Estimated by a model fitted to DFT

A complex of an interstitial Na atom and Al on the Hf sublattice at nearest-neighbour separation in monoclinic HfO2 was studied in surrogate HSE06, where its energy lowering upon pairing, Al_Hf(-1) + Na_i(+1) → Al_Hf–Na_i(0) equals 1.06 eV.

The 1NN complex of a single C interstitial with the Te_C substitutional defect in 4H-SiC was studied in estimated HSE06, where its binding energy (positive if they attract) (between neutral defects) equals 2.37 eV.